Estimates, from a fitted model

# ML-estimated formation enthalpy [eV/atom]; ML-estimated characteristic Debye temperature [K]; ML-estimated modulus of compression [GPa]; ML-estimated room-temperature thermal conductivity [W/(m K)]; ML-estimated melting point [kelvins]
SbTeCl, -0.45 163 26 1.17 669
BiSF, -1.30 197 47 1.26 936
LiAlH2CO5, -2.07 549 44 2.28 846
V2SO4, -2.10 408 47 2.96 1033
Al₄SiS₄, -0.99 405 50 3.13 1383
YbSr₁₃, -0.02 136 13 8.6 938
HgCoRbO₃, -1.14 203 47 1.83 1064
Au₂Zr (space group No. 194), -0.62 228 160 9.2 1885
KLaBiF7, -3.32 276 51 0.82 1084
Ga₂SiO₄F₂ (space group No. 62), -2.82 608 140 7.9 1571
BeB, -0.12 1281 170 91 1892
LiBrCl₂, -1.08 175 13 1.12 344
Br₂O₅, 0.03 222 17 2.19 378
Hg₂Al₆Mg₃O₁₄, -2.89 538 170 4.19 1717
Pr₂Ge₃O₉, -2.69 405 110 2.67 1613
RhSnCo₂ (space group No. 119), -0.19 325 190 38.2 1464